According to ML-r²SCAN, Rh7PdCu3Mg5 [Pmm2] has a permittivity at 633 nm (ε2) of 18.1.
At the ML-r²SCAN level, Zn3Rh5 [P63/mcm] shows a permittivity at 633 nm (ε2) of 26.7.
At the ML-r²SCAN level, Mg4Ag3Pd [Pmna] shows a permittivity at 633 nm (ε2) of 4.7.
According to ML-r²SCAN, NiRu4As2 [R-3m] has a permittivity at 633 nm (ε2) of 24.1.
According to ML-r²SCAN, MnTiBN [P4/nmm] has a permittivity at 633 nm (ε2) of 20.6.
At the ML-r²SCAN level, N3PtS [Cmcm] shows a permittivity at 633 nm (ε2) of 4.2.
At the ML-r²SCAN level, BiGa3Pd12 [P4/mmm] shows a permittivity at 633 nm (ε2) of 35.5.
At the ML-r²SCAN level, Ni3Pt4 [R3] shows a permittivity at 633 nm (ε2) of 24.9.